| Formula | Symmetry | Theory | Conduction-band effective mass [m0] |
|---|---|---|---|
| Ga₃O₄ | Pnnm | ML-DFT-r2SCAN | 0.56 |
| KSrAlSb₂ | P3̄m1 | ML-r2SCAN+rVV10 | 0.32 |
| Hf₇IrO₁₆ | P1 | ML-DFT-r2SCAN | 17.9 |
| SrNpTiO₆ | Cm | ML-DFT-r2SCAN | 7.4 |